crystal	space group	theory	remark	result
monoclinic CaSi4O9	C2	ML-r²SCAN+rVV10, averaged at 300 K	-	mean hole effective mass mh* 4.9 m_e
(Li,In)Ox-inserted amorphous SiO2/HfO2 (inserted cations: 75% Li, 25% In)	-	ML-DFT (r2SCAN)	a learned potential made the glass; this method failed a lab check; the HfO2 is largely crystalline	Vt shift -0.760 V